Surrogate-model predictions

P63/m Nb3S4(11-20) on Pnma ZrPtGe(001) by ML-predicted r2SCAN+rVV10 -> work of separation per unit area 1.39 J/m²